Estimates from a network trained on simulations for known or invented materials.

## Tm2RuSi6 (space group Pbam)
ML-r2SCAN results
elastic modulus c11: 229 GPa